A fitted model's guesses

A substitutional N impurity at the Se site in LaCuSe2 (No. 14) was studied in ML-hybrid DFT (HSE06) (remark: further charges may be stable), where its (0/−1) thermodynamic transition level above the valence band edge equals 0.00 eV.

Li on Zn's site in ZnBe3Se4 (P-43m) was studied in ML-hybrid DFT (HSE06) (remark: further charges may be stable), where its (0/−1) thermodynamic transition level above the valence band edge equals 0.21 eV.

A substitutional Li impurity at the Cd site in LaCd2NbN4 (No. 31) was studied in ML-hybrid DFT (HSE06) (remark: further charges may be stable), where its (0/−1) thermodynamic transition level above the valence band edge equals 0.23 eV.

Within ML-DD-RSH-CAM, a vacant Se site in CaBe2Se3 (No. 43) (remark: further charges may be stable) is found to have a (0/−1) thermodynamic transition level above the valence band edge of 3.43 eV.

Ga on N's site in MoN2 (P63/mmc) was studied in ML-r2SCAN with HSE06 band edges (remark: further charges may be stable), where its (0/−1) thermodynamic transition level above the valence band edge equals 0.46 eV.

Within ML-hybrid DFT (HSE06), Ag on the S site in La9Gd7Al5Ag7S35 (No. 68) (remark: further charges may be stable) is found to have a (0/−1) thermodynamic transition level above the valence band edge of 2.06 eV.

A substitutional Mg impurity at the La site in Ca2LaAg5S6 (No. 12) was studied in ML-r2SCAN with HSE06 band edges (remark: further charges may be stable), where its (0/−1) thermodynamic transition level above the valence band edge equals 0.07 eV.

In on Si's site in Ag2BeSiSe4 (I-4) was studied in ML-r2SCAN with HSE06 band edges (remark: further charges may be stable), where its (0/−1) thermodynamic transition level above the valence band edge equals 0.20 eV.

Within ML-r2SCAN with HSE06 band edges, a substitutional N impurity at the O site in Mg2P2O7 (dimagnesium diphosphate) (No. 12) (remark: further charges may be stable) is found to have a (0/−1) thermodynamic transition level above the valence band edge of 2.36 eV.

Ge on Cl's site in Fr2K4HgPt2Cl16 (P-1) was studied in ML-r2SCAN+rVV10 with HSE06 band edges (remark: further charges may be stable), where its (0/−1) thermodynamic transition level above the valence band edge equals 2.51 eV.

A substitutional Co impurity at the Sr site in orthorhombic antiperovskite Sr3SiO was studied in ML-hybrid DFT (HSE06) (remark: further charges may be stable), where its (0/−1) thermodynamic transition level above the valence band edge equals 0.37 eV.

A substitutional C impurity at the O site in Al2Mo3O12 (aluminium molybdate) (No. 60) was studied in ML-hybrid DFT (HSE06) (remark: further charges may be stable), where its (0/−1) thermodynamic transition level above the valence band edge equals 3.71 eV.

F on S's site in AuGaS2 (Cc) was studied in ML-hybrid DFT (HSE06) (remark: further charges may be stable), where its (0/−1) thermodynamic transition level above the valence band edge equals 1.14 eV.

Within ML-DD-RSH-CAM, K on the Mg site in KMgP (No. 129) (remark: further charges may be stable) is found to have a (0/−1) thermodynamic transition level above the valence band edge of 0.64 eV.

A vacant Nb site in Li3NbSe2S2 (No. 35) was studied in ML-r2SCAN+rVV10 with HSE06 band edges (remark: further charges may be stable), where its (0/−1) thermodynamic transition level above the valence band edge equals 2.00 eV.

A substitutional Nb impurity at the Hf site in CsNaHfO3 (No. 63) was studied in ML-r2SCAN with HSE06 band edges (remark: further charges may be stable), where its (0/−1) thermodynamic transition level above the valence band edge equals 5.05 eV.